Formula  Symmetry  System  Method  Result
monoclinic PdCo4S8  #12  (101) face  ML-r²SCAN+rVV10  workfunction 5.56 eV
1L PtS2/Al(110)  -  -  ML-r²SCAN+rVV10  unrelaxed separation energy per unit area 1.01 J/m2